Machine-learning estimates, not calculations

1. cubic PbTe(100) with a cubic antiperovskite K3OI(100) overlayer: ML-predicted r2SCAN+rVV10 work of separation 0.81 J/m²
2. pyroxene-type BiGaO3(010) with a trigonal SiO2(10-10) overlayer: ML-predicted r2SCAN+rVV10 work of separation 1.46 J/m²